Output of a DFT surrogate for possibly hypothetical materials (not first-principles results)

We ran ML-HSE06 hybrid DFT on BrCuI3Sb3Sr6 in R-3m and found that its estimated direct gap Eg,dir with spin-orbit coupling included is 1.5 eV.

We ran ML-r2SCAN meta-GGA on Co3V2Zn2 in R-3m and found that its Pugh's ductility index (B/G) is 2.4.